monolayer MoS2 on Nb(110) by ML-r2SCAN+rVV10 with HSE06 band edges (remark: this method failed a lab check) → electron barrier 0.80 eV
1L-PbI<sub>2</sub> supported on Ru(10-10) by ML-r2SCAN+rVV10 with HSE06 band edges (remark: this method failed a lab check) → electron barrier 0.20 eV
Cu<sub>5</sub>Ge<sub>2</sub>S<sub>7</sub> [Cc], Cu–Ge exchange defect, charge: 0 by ML-DFT-r2SCAN → energy to exchange two nearby atoms 1.28 eV
V<sub>4</sub>ZnSi<sub>3</sub>C<sub>2</sub> [P3m1], silicon–vanadium anti-site defect pair, charge: 0 by ML-DFT-r2SCAN → energy to exchange two nearby atoms 2.68 eV
In0.1875Ga0.8125As0.375Sb0.625/MgSe0.5Te0.5 on In0.25Ga0.75As(110) by ML-HSE06 + spin-orbit coupling (remark: this method failed a lab check) → electron barrier from the first layer into the second 0.33 eV
CsNaCaI<sub>4</sub> (211) surface [Pnma] by ML-DFT-r2SCAN → adsorption energy of OOH by r2SCAN 3.75 eV
Zn<sub>2</sub>ZrTiN<sub>4</sub> [P3m1] by ML-DFT-r2SCAN → bulk modulus 201 GPa
Hf<sub>2</sub>MoO<sub>4</sub>(PO<sub>4</sub>)<sub>2</sub> [Pbcn] by ML-DFT-r2SCAN → bulk modulus 65 GPa